Properties predicted by machine learning for known or invented materials:

Within ML-DFT (r2SCAN), AgNbHf [P$\bar{6}$2m, no. 189] is found to have a sunlight absorbed by an opaque piece of 39 %.
Within ML-DFT (r2SCAN), zirconium monophosphide (ZrP) [P$\bar{3}$m1, no. 164] is found to have a wavelength (dip in reflectance) of 447 nm.
Within ML-DFT (r2SCAN), AgMn$_{2}$La$_{6}$ [C2/m, no. 12] is found to have an elastic constant (C44) of 19 GPa.
Within ML-r²SCAN+U and HSE06, BaCoS$_{2}$O$_{8}$ [P$\bar{1}$, no. 2] is found to have a strongest infrared line of 1148 cm-1.